crystal  symmetry  case  functional  remark  result
GaAl4Zn2  I4/mmm  -  ML-r²SCAN  -  plasma frequency 8.09 eV
SnRb2CrS4  P3121  -  ML-HSE06  -  estimated band gap 1.75 eV
silver tetrafluoroaurate (AgAuF4)  I4/mcm  O dopant on a F site (O_F)  ML-r2SCAN with HSE06 band edges  further charges may be stable  transition level above valence band (+1/0) 0.33 eV
Hf6ZnGa  Pm-3  (1 0 0) face  ML-LDA  -  work function 4.01 eV